# Estimates from a network trained on simulations for materials that may not exist

Formula & Symmetry & Theory & Result \\
\hline
Li4Co4RuSi & P2/m & ML-DFT (r2SCAN) & interband contribution to ε$_{2}$ at 2 eV 19.8 \\
Ba$_{4}$AgTi$_{3}$O$_{12}$ & Im$\bar{3}$m & ML-DFT (r2SCAN) & ρλ 37.5 ×10⁻¹⁶ Ω m² \\
NbWSeS$_{3}$ & Pm & ML-r²SCAN+rVV10 & elastic stiffness constant C$_{11}$ 215 GPa \\
Rb$_{6}$Ca$_{2}$Al$_{3}$Ag$_{3}$Cl$_{22}$ & Pmn2$_{1}$ & ML-r²SCAN+rVV10 with independent particles and HSE06's gap & Abbe number V$_{d}$ 44.8 \\